Estimates for ideal, clean interfaces

1. orthorhombic FeB (210)/cubic Ge (100): surrogate r2SCAN+rVV10 (remark: this method failed a lab check: work of separation) interface separation energy 2.25 J/m²
2. hexagonal Sc5Si3 (0001)/hexagonal Nd (0001): surrogate r2SCAN+rVV10 interface separation energy 2.22 J/m²
3. B2 TmTl (100)/β-DyH2 (111): surrogate r2SCAN+rVV10 interface separation energy 1.8 J/m²
4. Sr-terminated SrMoO3 (001) with a Ca (001) overlayer: surrogate r2SCAN+rVV10 (remark: this method has passed no lab check, and failed one on pairs that react) work of interfacial separation per unit area 0.75 J/m²